Estimates from a network trained on simulations for possibly hypothetical materials (not first-principles results).

ZnO(10-10) with an Er5Si3 overlayer
functional: ML-r2SCAN with HSE06 band edges
remark: this method failed a lab check; 4f levels left out
ΦBn: -0.28 eV

AlGaAs2(001) with a RhO2 overlayer
functional: ML-r2SCAN with HSE06 band edges
remark: this method failed a lab check
ΦBn: 1.51 eV

GaAs(100) with a TiRe overlayer
functional: ML-r2SCAN with HSE06 band edges
remark: this method failed a lab check
ΦBn: 0.54 eV

AlGaN2(000-1) with a Ti3Pd5 overlayer
functional: ML-r2SCAN with HSE06 band edges
remark: this method failed a lab check
ΦBn: 1.80 eV